Properties predicted by machine learning for known or invented materials (not simulated directly):

We ran ML-r2SCAN+rVV10 and r2SCAN on Ag2SiTeO2 [No. 44] and found that its highest transverse thin-film piezoelectric coefficient e31,f is 0.4 C/m². When ZnAl2Te3S [No. 1] is calculated with ML-r2SCAN+rVV10 and r2SCAN, the highest transverse thin-film piezoelectric coefficient e31,f is 0.10 C/m². When Ga2AlPSe3 [No. 8] is calculated with ML-r2SCAN+rVV10 and r2SCAN, the highest transverse thin-film piezoelectric coefficient e31,f is 0.17 C/m². When AgGaSi2As4 [No. 82] is calculated with ML-DFT-r2SCAN, the highest transverse thin-film piezoelectric coefficient e31,f is 0.18 C/m². When GaNbSe3S [No. 1] is calculated with ML-r2SCAN+rVV10 and r2SCAN, the highest transverse thin-film piezoelectric coefficient e31,f is 0.23 C/m². When Mn3WO8 (manganese tungsten oxide) [No. 1] is calculated with ML-r2SCAN+U and HSE06, the highest transverse thin-film piezoelectric coefficient e31,f is 0.9 C/m². We ran ML-r2SCAN+rVV10 and r2SCAN on Ag2HgSiTe4 [No. 121] and found that its highest transverse thin-film piezoelectric coefficient e31,f is 0.25 C/m². When PbTl2O4 (lead thallium oxide) [No. 40] is calculated with ML-DFT-r2SCAN, the highest transverse thin-film piezoelectric coefficient e31,f is 1.0 C/m². When MnCo3Te4 [Cm] is calculated with ML-r2SCAN+U and HSE06, the highest transverse thin-film piezoelectric coefficient e31,f is 0.17 C/m². When zirconium molybdate [No. 31] is calculated with ML-DFT-r2SCAN, the highest transverse thin-film piezoelectric coefficient e31,f is 0.4 C/m². When SrAg2GeS4 [No. 23] is calculated with ML-DFT-r2SCAN, the highest transverse thin-film piezoelectric coefficient e31,f is 0.16 C/m². When Ag2MgGeSe4 [No. 121] is calculated with ML-r2SCAN+rVV10 and r2SCAN, the highest transverse thin-film piezoelectric coefficient e31,f is 0.26 C/m².